Output of a DFT surrogate for materials that may not exist (not simulated directly).

formula	symmetry	theory	elastic shear modulus [GPa]
As3 Hf2 In1 O12	#167	ML-r2SCAN	45